| crystal | space group | functional | sub-bandgap reflectance |
|---|---|---|---|
| orthorhombic NiFeRb2SbF9 | Pmmm | ML-HSE06 | 0.0455 |